Predictions of a model fitted to DFT for known or invented materials.

HfMgZr₂N (P4/mmm) by ML-r2SCAN -> DOS at the Fermi level 0.544 per eV per atom
Y₄BaPS₂ (P2/m) by ML-r2SCAN -> DOS at the Fermi level 0.494 per eV per atom